Calculated results with some random noise added

crystal & space group & case & functional & result \\
\hline
3C-SiC & F-43m & substitutional B on the C site and the H_i defect side by side & approximate HSE06 & binding energy (positive if they attract) (B_C(-1) + H_i(+1) → B_C–H_i(0)) 1.53 eV \\
cubic BAs & - & complex of beryllium at a boron site and a V_B vacancy & approximate HSE06 & binding energy (positive if they attract) (Fermi level at mid-gap) 0.03 eV \\
wurtzite GaN & P63mc & nearest-neighbour pair of an extra H atom between lattice sites and the Mn-on-Ga substitution & approximate HSE06 & binding energy of the complex formed via Mn_Ga(+1) + H_i(+1) → Mn_Ga–H_i(+2) -0.26 eV \\
silicon & - & Te atom occupying a Si site next to Zn on the Si site & approximate HSE06 & fixed-charge binding energy (q = 0) 2.33 eV \\